- NbTaN2 (space group P4/mmm), (210) surface: ML-DFT (r2SCAN) work function Φ 3.66 eV
- Mg2Mn2In5Co2 (space group Pnma), (122) surface: ML-DFT (r2SCAN) work function Φ 4.07 eV
- ZrPdSb (space group Pnma), (210) surface: ML-DFT (PBEsol) work function Φ 4.24 eV
- Nb2Cr2C3 (space group R-3m), (01-15) surface: ML-DFT (r2SCAN) work function Φ 3.91 eV
- MnNiAl2 (space group Fm-3m), (331) surface: ML-DFT (r2SCAN) work function Φ 4.39 eV
- Zr5AlSn3 (space group P63/mcm), (10-10) surface: ML-r2SCAN+rVV10 work function Φ 4.35 eV
- NaSr2Ge2 (space group P4/mbm), (100) surface: ML-DFT (PBEsol) work function Φ 2.61 eV
- Ru2Pd (space group P-3m1), (10-10) surface: ML-DFT (r2SCAN) work function Φ 4.76 eV
- Yb6Fe3Ni21Pt5 (space group P-6), (11-2) surface: ML-DFT (r2SCAN) work function Φ 4.07 eV
- ScTaC2 (space group P-62m), (20-21) surface: ML-r2SCAN+rVV10 work function Φ 3.87 eV
- SrAg4Si2 (space group Cmmm), (100) surface: ML-DFT (r2SCAN) work function Φ 3.99 eV
- Co3Sn2 (space group R-3m), (0001) surface: ML-DFT (r2SCAN) work function Φ 4.64 eV